Within ML-r2SCAN+rVV10, 1L-MoSe2 on a Nb (110) electrode is found to have an unrelaxed W_sep of 1.70 J m-2.

non-crystalline B0.43C0.19N0.38 (3.429 g/cc) was studied in ML-r2SCAN+rVV10 (remark: a learned potential made the glass), where its ΔE_form equals -0.38 eV per atom.

Within ML-r2SCAN+rVV10, the (010) surface of ZrPbF6 (P2/c) (from the bulk band edges) is found to have an E_vac − E_VBM of 7.97 eV.

Ag6Ir9Sc5Sn6 (P4mm) was studied in ML-r²SCAN, where its compression modulus equals 142 GPa.

Within ML-r²SCAN, amorphous Ta51Al41Mg8 oxide (remark: a learned potential made the glass) is found to have a predicted E_g (with band tails) of 3.79 eV.

Within ML-r2SCAN+rVV10 with HSE06 band edges, 1L-WS2 on an Ir (100) electrode (remark: this method failed a lab check) is found to have an electron injection barrier of 0.94 eV.

amorphous Te57Al26Si17 oxide was studied in ML-r²SCAN (remark: a learned potential made the glass), where its static dielectric constant equals 12.0.

Ga2NbV5 (P-4m2) was studied in ML-r²SCAN, where its unscreened plasma frequency equals 2.40 eV.

Within ML-r2SCAN with HSE06 band edges, S on F's site in KYF4 (Pnma) (remark: further charges may be stable) is found to have a (0/+1) thermodynamic transition level above the valence band edge of 3.69 eV.

AgNb0.5Sb0.5O3/KTaO3 on YLuO3(001) was studied in an ML model of a dielectric-dependent hybrid with spin–orbit coupling (remark: this method failed a lab check), where its VBO (AgNb0.5Sb0.5O3 relative to KTaO3) equals 0.39 eV.

Within ML-HSE06, on the structure from r2SCAN, V2ZnCu3PdO9 (P1) is found to have an ion-clamped dielectric constant of 5.90.

amorphous Fe97Hf3 oxide was studied in ML-r²SCAN (remark: a learned potential made the glass), where its static dielectric constant equals 15.7.

Within ML-r²SCAN, BBi3O6 (Cmc2_1) is found to have an average lattice thermal conductivity κ_L at 300 K without isotope scattering (Boltzmann transport equation, r2SCAN) of 1.30 W m⁻¹ K⁻¹.

Within ML-HSE06, non-crystalline Ge0.2Si0.28As0.52 (remark: a learned potential made the glass) is found to have a predicted gap without tail states of 1.80 eV.

Within ML-r2SCAN+rVV10, non-crystalline Ge0.52Sb0.1Te0.32Se0.06 (remark: a learned potential made the glass) is found to have a tensile modulus of 36.1 GPa.

Within ML-r²SCAN, non-crystalline silicon magnesium yttrium oxynitride (Mg/(Si+Mg+Y) = 0.24, Y/(Si+Mg+Y) = 0.04, N/(N+O) = 0.2) (remark: a learned potential made the glass) is found to have an energy of formation per atom of -2.53 eV per atom.

Within ML-r2SCAN+U, Ga9Ni3Y (I4/mmm) is found to have a shear modulus of elasticity of 57 GPa.

Within ML-r²SCAN, the a-SiO2/a-HfO2 interface with V–Hg oxide interlayer (cation ratio 75:25) (remark: a learned potential made the glass; this method failed a lab check; the HfO2 is largely crystalline) is found to have a threshold voltage shift of -0.451 V.

Within ML-r2SCAN+U+rVV10 and HSE06, I2Ni (R-3m) is found to have a static dielectric constant of 7.2.

Within ML-r²SCAN, Be66InPt6TbTc3 (Cm) is found to have a bulk resistivity at room temperature of 35.0 micro-ohm cm.

Within ML-r2SCAN with HSE06 band edges, Zr6FeAl2 on InGaAs2(001) (remark: this method failed a lab check) is found to have an electron injection barrier of -0.18 eV.

The neutral V_{S} defect in SSiY2 (I4_1/amd) (S-rich) was studied in ML-r²SCAN, where its defect formation energy equals 5.06 eV.

Within ML-r²SCAN, Ag2Ca4O13Si4 (C2/m) is found to have an electron band mass of 0.57 mₑ.

AsFeTe (P2_12_12) was studied in ML-HSE06, where its predicted band gap E_g equals 1.27 eV.

Within ML-r²SCAN, an Al4C3Li6Y3Zr2(010) slab (Cmc2_1) is found to have a surface energy of 0.67 J m-2.

The (11-2) surface of CaScIn2Bi4 (Pm) was studied in ML-r2SCAN+rVV10, where its surface energy equals 0.57 J m-2.

O6Pb2Ru (P4_2/mnm) was studied in ML-r2SCAN+rVV10, where its shear modulus of elasticity equals 56 GPa.

Within ML-PBEsol, InMn7Nb42Rh9Zr2 (Pm) is found to have a compression modulus of 206 GPa.

The (10-11) surface of LaHg2 (P6/mmm) was studied in ML-r2SCAN+rVV10, where its workfunction equals 3.37 eV.

SnV (F-43m) was studied in ML-HSE06+D3, where its static dielectric constant equals 24.4.

Ba3BiPd (P2_1/m) was studied in ML-r2SCAN+rVV10, where its predicted band gap E_g equals 0.00 eV.

La3Zr10BiTe18 (P-6) was studied in ML-r2SCAN+rVV10, where its formation enthalpy equals -1.20 eV per atom.